Surrogate-model predictions

estimated HSE06 predicts that the 1NN complex of W on the Hf sublattice with the Y_Hf substitutional defect in polar orthorhombic HfO2 (remark: shallow levels aren't counted) has a transition level for -2/-4 relative to the VBM of 5.27 eV.
ML-predicted HSE06 predicts that Ge at a site normally held by Ga paired with Zn on the Ga sublattice at nearest-neighbour distance in β-Ga2O3 (space group C2/m) (remark: shallow levels aren't counted) has a +1/0 thermodynamic level (from VBM) of 0.61 eV.
ML-estimated HSE06 predicts that an yttrium atom occupying a silicon site beside a manganese atom occupying a silicon site in zircon-type ZrSiO4 (remark: shallow levels aren't counted) has a +1/0 level, VBM-referenced of 1.04 eV.
ML-estimated HSE06 gives an empty C lattice site as a nearest neighbour of Au substituting for C in 4H-SiC (remark: shallow levels aren't counted) a thermodynamic +1/0 level above the valence band of 1.53 eV.
surrogate HSE06 predicts that substitutional Ag on the La site in the first coordination shell of the Sr-on-La substitution in hexagonal La2O3 (space group P-3m1) (remark: shallow levels aren't counted) has a -1/-3 level, VBM-referenced of 1.42 eV.
ML-predicted HSE06 predicts that Ca on Mg's site next to interstitial Cl in rock-salt MgO (remark: shallow levels aren't counted) has a +1/0 charge-state transition energy above the VBM of 3.11 eV.
ML-estimated HSE06 predicts that the first-neighbour pair formed by Ge on the Zn sublattice and an empty In lattice site in InGaZnO4 (space group P2/m) (an ordered alloy) (remark: shallow levels aren't counted) has a transition level above valence band (0/-1) of 1.03 eV.
ML-estimated HSE06 gives interstitial Li with a single Ca atom replacing Al as its nearest neighbour in α-Al2O3 (remark: shallow levels aren't counted) a +1/0 thermodynamic level (from VBM) of 0.73 eV.